triclinic O<sub>11</sub>Te<sub>2</sub>V<sub>2</sub> (space group No. 2) was studied in ML-DFT (r2SCAN), where its electronic permittivity by r2SCAN equals 5.26. Vac<sub>Cu</sub> migration in orthorhombic Cu<sub>2</sub>Se<sub>7</sub>V<sub>2</sub> (space group No. 43) (ion charge: 2, path: the easiest) was studied in ML-HSE06 on a learned potential's paths, where its migration barrier equals 0.76 eV. the monoclinic As<sub>3</sub>Ca<sub>2</sub>Mg<sub>2</sub>(20-1) surface (space group No. 12) (from the bulk band edges) was studied in ML-hybrid DFT (HSE06), where its ionization energy equals 3.13 eV. the monoclinic AgHfNaTe<sub>3</sub>(10-1) surface (space group No. 11) was studied in ML-DFT (r2SCAN), where its ionization energy equals 3.58 eV.